Approximate values from a learned model for materials that may not exist (not first-principles results).

* Sr0.5Pb0.5Zr0.5Sn0.5O3/SrHfO3 on Sr0.5Pb0.5ZrO3(001): an ML model of a dielectric-dependent hybrid with spin–orbit coupling (remark: this method failed a lab check) valence band lineup (Sr0.5Pb0.5Zr0.5Sn0.5O3 measured from SrHfO3) 1.00 eV
* ML MoSe2 supported on IrO2 (110): ML-r2SCAN+rVV10 energy per unit area to separate the interface into unrelaxed slabs 0.51 J/m²
* Ca2CuZn2P3 (calcium copper zinc phosphide) (P63/mmc), substitutional Dy impurity at the Cu site, in the growth regime where the defect forms most readily: ML-r2SCAN with HSE06 band edges (remark: further charges may be stable) defect formation energy at mid-gap 3.48 eV
* K impurity in HCP Co at T = 650 K: ML-r2SCAN GB segregation free energy -1.74 eV
* monolayer Bi2Te3 on Pt(100): ML-r2SCAN+rVV10 energy per unit area to separate the interface into unrelaxed slabs 2.55 J/m²
* amorphous Ge34Sb5Se33Te28: ML-HSE06 (remark: a learned potential made the glass) estimated Eg (without band tails) 1.57 eV
* TaRh3/GaN (000-1) interface: ML-r2SCAN with HSE06 band edges (remark: this method failed a lab check) n-SBH 1.17 eV
* film of orthorhombic FeAl6 (001) on tetragonal Ti5Si4 (101): ML-r2SCAN+rVV10 (remark: this method failed a lab check) work of separation per unit area 3.08 J/m²
* RbBiHgTe3 (rubidium bismuth mercury telluride) (Cmcm): ML-r2SCAN+rVV10 lattice contribution to the thermal conductivity at 300 K (directional average, single isotope per element, r2SCAN + BTE) 0.52 W m⁻¹ K⁻¹
* CeSn7O16 (Cm): ML-r2SCAN εs 13.8
* YPb3/3C-SiC (001) interface: ML-r2SCAN interface energy E_int 1.53 J/m²
* amorphous Sc0.61La0.39O0.6N0.6: ML-r2SCAN+rVV10 (remark: a learned potential made the glass) energy of formation ΔEf -2.66 eV per atom